Estimated by a model fitted to DFT

* 4H-SiC (P63mc), P on Si's site next to interstitial Mn: estimated HSE06 (remark: shallow levels aren't counted) +1/0 level, VBM-referenced 2.69 eV
* monoclinic HfO2, one Cr atom in an interstitial position as a nearest neighbour of Sc on the Hf sublattice: surrogate HSE06 energy released by the reaction Sc_Hf(-1) + Cr_i(-1) → Sc_Hf–Cr_i(-2) -0.01 eV
* α-Al2O3, Li-on-Al substitution and a vacant Al site on neighbouring sites: estimated HSE06 (remark: shallow levels aren't counted) ε(+2/+1) above the valence band maximum 0.47 eV
* GaN (P63mc), interstitial Ru diffusion, wurtzite, charge +3: surrogate r2SCAN migration enthalpy 2.06 eV
* HfZrO4 (Pc), complex of substitutional C on the Zr site and substitutional Ag on the Hf site at nearest-neighbour separation, an ordered alloy: ML-estimated HSE06 (remark: shallow levels aren't counted) transition level above valence band (-3/-5) 4.81 eV
* β-Ga2O3, P at a site normally held by Ga as a nearest neighbour of Na at an interstitial site: ML-estimated HSE06 (remark: shallow levels aren't counted) +3/+1 level relative to the VBM 3.22 eV
* ZrO2 (P21/c), Al_Zr-V_Zr pair in charge state -5, monoclinic: surrogate r2SCAN energy barrier for diffusion (excluding formation) 2.09 eV